{"compound": "BMg2O6P", "space_group": "Pnma, #62", "method": "ML-HSE06", "high-frequency dielectric constant": 2.56}
{"compound": "LiMo4Nd2O16Tl", "space_group": "C2/c, #15", "method": "ML-HSE06", "high-frequency dielectric constant": 3.80}
{"compound": "AlNa3O16PTc3", "space_group": "P3, #143", "method": "ML-r2SCAN", "high-frequency dielectric constant": 3.03}
{"compound": "LuVF4", "space_group": "C2/c", "method": "ML-HSE06", "high-frequency dielectric constant": 2.77}
{"compound": "CdFe2Se4Sr", "space_group": "I-42m, #121", "method": "ML-r2SCAN", "high-frequency dielectric constant": 7.19}
{"compound": "O48Sc7TcW12", "space_group": "P1, #1", "method": "ML-r²SCANh", "high-frequency dielectric constant": 3.14}
{"compound": "Rb4Zn3GeTeO2", "space_group": "Pnma", "method": "ML-r2SCAN", "high-frequency dielectric constant": 5.31}
{"compound": "AlS2Tl", "space_group": "R-3m, #166", "method": "ML-r²SCAN and r²SCAN+rVV10", "high-frequency dielectric constant": 8.1}
{"compound": "K2Mg6N7P2V", "space_group": "C2, #5", "method": "ML-r2SCAN", "optical dielectric constant calculated with r2SCAN": 5.49}
{"compound": "K2O7Te2", "space_group": "P21/c, #14", "method": "ML-HSE06", "high-frequency dielectric constant": 3.16}
{"compound": "Ca2Cu2GaLaO7", "space_group": "Ima2, #46", "method": "ML-HSE06", "high-frequency dielectric constant": 4.27}
{"compound": "Dion–Jacobson layered perovskite Ca2Nb3O10Rb", "method": "ML-r2SCAN", "optical dielectric constant calculated with r2SCAN": 4.17}
{"compound": "O5Ti2Zr", "space_group": "Fmm2, #42", "method": "ML-r²SCAN+U+rVV10 and HSE06", "high-frequency dielectric constant": 5.27}
{"compound": "Ca2NbO6Sm", "space_group": "P21/c, #14", "method": "ML-r2SCAN", "high-frequency dielectric constant": 4.34}
{"compound": "Al2LuO6Sc", "space_group": "P21/m, #11", "method": "ML-HSE06", "high-frequency dielectric constant": 3.75}
{"compound": "Ba8Bi2CaO19Sn7", "space_group": "P-1, #2", "method": "ML-r2SCAN", "high-frequency dielectric constant": 5.45}